Surrogate-model predictions

Sc2O3 (Ia-3), Sr migration by the vacancy mechanism, bixbyite, on Sc's site, paired with a vacancy of Sc, charge -4
functional: ML-estimated r2SCAN
activation energy for migration: 2.74 eV

cuprite Cu2O, Li atom at an interstitial site beside substitutional Fe on the Cu sublattice
functional: ML-estimated HSE06
binding energy with the Fermi level at mid-gap: -0.06 eV

zinc-blende SiGe (F-43m), first-neighbour pair formed by Fe on the Ge sublattice and one F atom in an interstitial position, an ordered alloy
functional: ML-estimated HSE06
remark: shallow levels aren't counted
E_C − ε(0/-1): 0.61 eV

α-SnO (P4/nmm), Mo on Sn's site next to a vacancy of O
functional: ML-estimated HSE06
charge-neutral pair binding energy: 0.28 eV

2H-WS2 (P63/mmc), complex of substitutional boron on the tungsten sublattice and chlorine at a sulfur site
functional: estimated HSE06
binding energy associated with B_W(-2) + Cl_S(+1) → B_W–Cl_S(-1): 1.72 eV

m-HfO2, Be_i-Li_i complex
functional: ML-HSE06
energy released by the reaction Be_i(0) + Li_i(-1) → Be_i–Li_i(-1): 0.79 eV

zinc-blende GaAs (F-43m), complex of O on the As site and a Na_i interstitial
functional: ML-predicted HSE06
binding energy (positive if they attract) (O_As(+1) + Na_i(+1) → O_As–Na_i(+2)): -0.16 eV

wurtzite AlN, Sn_Al substitution beside Fe at an Al site
functional: ML-HSE06
neutral binding energy: 1.95 eV

wurtzite GaN, 1NN complex of one La atom in place of a host Ga atom with Si at a site normally held by Ga
functional: surrogate HSE06
binding energy (positive if they attract) (La_Ga(0) + Si_Ga(+1) → La_Ga–Si_Ga(+1)): 0.21 eV

germanium, interstitial Cu beside C on the Ge site
functional: estimated HSE06
fixed-charge binding energy for C_Ge(0) + Cu_i(+1) → C_Ge–Cu_i(+1): 0.03 eV

hafnon, HfSiO4, one H atom in an interstitial position directly beside B on the Hf sublattice
functional: ML-estimated HSE06
remark: shallow levels aren't counted
ε(+1/0) above the valence band maximum: 0.46 eV

bulk hexagonal BN, Re occupying one B site and interstitial Cu side by side
functional: estimated HSE06
remark: shallow levels aren't counted
transition level above valence band (+1/0): 3.1 eV

2H-WSe2, complex of the Co interstitial and an empty W lattice site at nearest-neighbour separation
functional: surrogate HSE06
binding energy (attraction positive) for v_W(-2) + Co_i(0) → v_W–Co_i(-2): 1.83 eV

4H-SiC (P63mc), V_Si-Na_i pair
functional: ML-predicted HSE06
stabilization energy of the pair in v_Si(-2) + Na_i(+1) → v_Si–Na_i(-1): 2.67 eV

Y2O3, Co atom at an interstitial site in charge state +3, bixbyite
functional: surrogate r2SCAN
migration barrier: 1.55 eV

corundum (Al2O3), Si on the Al sublattice immediately neighbouring an extra Mn atom between lattice sites
functional: ML-estimated HSE06
binding energy of the complex formed via Si_Al(+1) + Mn_i(+3) → Si_Al–Mn_i(+4): -0.99 eV

silicon, Al_Si-Bi_Si complex
functional: ML-HSE06
binding energy at E_F = mid-gap: 0.67 eV

CaF2 (Fm-3m), vacancy-mediated As diffusion, fluorite-type, on Ca's site, paired with a vacancy of Ca, charge +1
functional: estimated r2SCAN
long-range migration barrier: 2.29 eV

rhombohedral LaAlO3, Ti replacing a La atom paired with an extra, interstitial O atom
functional: ML-predicted HSE06
remark: shallow levels aren't counted
+3/+2 level, VBM-referenced: 0.44 eV

β-Ga2O3 (C2/m), nearest-neighbour pair of substitutional Al on the Ga site and the Sr-on-Ga substitution
functional: ML-HSE06
energy lowering upon pairing, Al_Ga(0) + Sr_Ga(0) → Al_Ga–Sr_Ga(0): 0.13 eV

monoclinic ZrO2, Nb on Zr's site next to interstitial K
functional: estimated HSE06
remark: shallow levels aren't counted
E(+1/0) − E_VBM: 4.14 eV

zinc-blende InP, interstitial Re atom in charge state +2
functional: surrogate r2SCAN
migration barrier: 1.26 eV

zinc-blende ZnTe, interstitially diffusing Co in the +2 charge state
functional: surrogate r2SCAN
migration energy: 0.45 eV

MgO (Fm-3m), nearest-neighbor pair of a Co atom at an interstitial site and a Nb atom occupying a Mg site
functional: surrogate HSE06
energy released by the reaction Nb_Mg(+1) + Co_i(+1) → Nb_Mg–Co_i(+2): -0.04 eV